| crystal | space group | method | shear modulus [GPa] |
|---|---|---|---|
| BaLa5Hf6MnSnN3 | Pm | ML-DFT-r2SCAN | 36.6 |